| Compound | Symmetry | Theory | Predicted band gap with spin-orbit coupling [eV] |
|---|---|---|---|
| BaTeLa | P63/mmc | ML-r2SCAN+rVV10 | 0.00 |